This document contains no calculations or measurements, only machine-learned estimates of what each named method would give. Some random noise has been added.

We report the ML-predicted r2SCAN segregation energy (negative when the best interface site is more stable than a site inside the semiconductor) for interstitial B at the buried interface of ZrCr2-covered Si(001) (remark: an idealized interface) as -3.7 eV.
With exchange and correlation described by ML-predicted HSE06, the interstitial trapping energy (energy before capture minus energy after, neutral charge states throughout) for an interstitial Fe atom trapped by a cluster of four Zn substituted next to a vacancy in Si (Fd-3m) is 2.05 eV.
For the segregation energy (best interface site versus semiconductor bulk, negative values favour pile-up) of one C atom in an interstitial position in the interfacial region of TiPt3/Si(110) (remark: an idealized interface), ML-predicted r2SCAN yields -1.8 eV.
ML-predicted HSE06 pairing energy (isolated neutral defects minus neutral pair, positive if bound) for an empty F lattice site paired with Ru on the Ca sublattice at nearest-neighbour distance in fluorite CaF2: 0.3 eV.
According to ML-predicted r2SCAN+rVV10, the relaxed interfacial work of separation for K(110) bonded to YB6(111) (calcium hexaboride structure) with an amount of N equivalent to 3.50 ML in between (remark: this method has passed no lab check, and failed one on pairs that react) equals 1.5 J/m2.
The binding energy (cost of moving the two defects far apart, all species neutral) for substitutional N on the Ge site immediately neighbouring the In_Ge substitutional defect in germanium, according to ML-predicted HSE06, is 1.8 eV.
With exchange and correlation described by ML-predicted r2SCAN, the relaxed work of separation (impurity left on the energetically preferred surface) for a layer of Cu(111) on a substrate of HfSiO4(100) (zircon structure) with 5.1e14 atoms/cm² of C sandwiched between them (remark: not checked against measurements) is 0.1 J/m2.
At the ML-predicted r2SCAN+rVV10 level, the interfacial work of separation for a film of NiAl(110) on TiO2-ended cubic perovskite-type SrTiO3(001) with a sheet density of 6.6e14 Zr atoms per cm² at the interface (remark: this method failed a lab check: a work of adhesion's change between two substrates) is 3.3 J/m².
For Sb(0001) on LaPO4(010) (monazite structure) with Al at 13.9 atoms per nm² where the two meet (remark: not checked against measurements), the relaxed interfacial work of separation expected from ML-predicted r2SCAN is 0.70 J/m².
Q: What is the ML-predicted HSE06 pairing energy (isolated neutral defects minus neutral pair, positive if bound) for the As_Si substitutional defect paired with Nb substituting for Ge at nearest-neighbour distance in SiGe, ordered as zinc blende (the real alloy is random)? A: 1.23 eV.
Method: ML-predicted HSE06; property: pair binding energy; structure: interstitial Pd and a vacant N site side by side in wurtzite GaN (remark: all defects neutral); value: about 4.71 eV.
For a system consisting of SiGe (F-43m) containing a single Ru atom replacing Si and Fe on the Si sublattice as nearest neighbours, the ML-predicted HSE06 binding energy (drop in energy from two distant neutral defects to one neutral pair) is 0.60 eV.
Estimated pairwise binding energy for a complex of Ru on the N sublattice and the Cd-on-Si substitution at nearest-neighbour separation in orthorhombic Si2N2O (remark: all defects neutral) (ML-predicted HSE06): 3.0 eV.
Checked the ML-predicted HSE06 pair binding energy (neutral charge states, negative if unbound) for Nb at an interstitial site immediately neighbouring Se at a site normally held by Si in SiGe (F-43m) and got 0.7 eV.
